Output of a DFT surrogate for possibly hypothetical materials (not first-principles results).

When non-crystalline S65Ge18Si17 is calculated with ML-r2SCAN+D3 (remark: a learned potential made the glass), the energy of formation (E_form) is -0.45 eV atom⁻¹. When the amorphous hafnium oxide/VZn interface, with 2 O/nm² at the interface is calculated with ML-DFT (r2SCAN) (remark: a learned potential made the glass; this method failed a lab check), the EWF is 4.05 eV. We ran ML-hybrid DFT (HSE06) on Bi7SbS12 (C2) and found that its optical dielectric constant is 11.4. We ran ML-r2SCAN+rVV10 with HSE06 band edges on vanadium incorporated on the Ag sublattice in AgCd2AlSe4 (I-4) (under the most favorable growth conditions for the defect) (remark: further charges may be stable) and found that its formation energy with the Fermi level at midgap is 1.15 eV.